{"formula": "RbGe6N8", "sg": "Imm2", "xc": "ML-r2SCAN shifted to the HSE06 gap", "n(0)": 2.08}